Estimated by a model fitted to DFT

1. I4/mmm ZrAl3(001)/Pm-3m BaSnO3(110) interface: estimated r2SCAN+rVV10 (remark: this method failed a lab check: work of separation) separation work 2.5 J/m^2
2. Pb(001) bonded to spinel-structured MgGa2O4(001): estimated r2SCAN+rVV10 (remark: this method failed a lab check: a work of adhesion's change between two substrates) ideal work of separation (W_sep) 0.4 J/m^2
3. Fm-3m Cu(100)/Pnma GeSe(100) interface: estimated r2SCAN+rVV10 (remark: this method failed a lab check: work of separation) separation work 1.3 J/m^2
4. Cmcm BaPd(010) on P3121 BeF2(10-11): estimated r2SCAN+rVV10 (remark: this method failed a lab check: work of separation) separation work 0.9 J/m^2